# Output of a DFT surrogate

| Crystal | Method | Remark | Work of separation [J/m^2] |
|---|---|---|---|
| Cu₂As₄S₃Cl₂ homobilayer | ML-r2SCAN+rVV10 | this method failed a lab check | 0.35 |
| RbC₂H₃Te₃ homobilayer | ML-r2SCAN+rVV10 | this method failed a lab check | 0.28 |
| CaSb₂F₁₂ homobilayer | ML-r2SCAN+rVV10 | this method failed a lab check | 0.25 |
| Ni₂PTe₂ homobilayer | ML-r2SCAN+rVV10 | this method failed a lab check | 0.36 |
| bilayer CrOCl | ML-r2SCAN+rVV10 | this method failed a lab check | 0.24 |
| PbAs₂Te₄ homobilayer | ML-r2SCAN+rVV10 | this method failed a lab check | 0.34 |
| Ta₂Pd₃Te₅ homobilayer | ML-r2SCAN+rVV10 | this method failed a lab check | 0.35 |
| TaRuTe₄ homobilayer | ML-r2SCAN+rVV10 | this method failed a lab check | 0.36 |
| TaCoTe₂ homobilayer | ML-r2SCAN+rVV10 | this method failed a lab check | 0.37 |
| ScCl₃ homobilayer | ML-r2SCAN+rVV10 | this method failed a lab check | 0.16 |
| In₂Ge₂O₅(OH)₄ bilayer (space group No. 1) | ML-r2SCAN+rVV10 | this method failed a lab check | 0.44 |
| NiPtTe₅ homobilayer | ML-r2SCAN+rVV10 | this method failed a lab check | 0.53 |
| InSSe₃ homobilayer | ML-r2SCAN+rVV10 | this method failed a lab check | 0.27 |
| NaReO₂F₄ homobilayer | ML-r2SCAN+rVV10 | this method failed a lab check | 0.30 |
| bilayer FeI2 | ML-r2SCAN+rVV10 | this method failed a lab check | 0.22 |
| CoIrSe₄ homobilayer | ML-r2SCAN+rVV10 | this method failed a lab check | 0.66 |
| Ti₂SnTe₂ homobilayer | ML-r2SCAN+rVV10 | this method failed a lab check | 0.39 |
| BiNb₂Te₃ homobilayer | ML-r2SCAN+rVV10 | this method failed a lab check | 0.42 |
| PtISe homobilayer | ML-r2SCAN+rVV10 | this method failed a lab check | 0.34 |
| AgSbP₂S₆ homobilayer | ML-r2SCAN+rVV10 | this method failed a lab check | 0.27 |
| FeC₂N₂S₂ homobilayer | ML-r2SCAN+rVV10 | this method failed a lab check | 0.22 |
| SnBr₄O₁₂ homobilayer | ML-r2SCAN+rVV10 | this method failed a lab check | 0.46 |
| AgAlP₂S₆ homobilayer | ML-r2SCAN+rVV10 | this method failed a lab check | 0.25 |
| Na₂Mn(OH)₆ homobilayer | ML-r2SCAN+rVV10 | this method failed a lab check | 0.57 |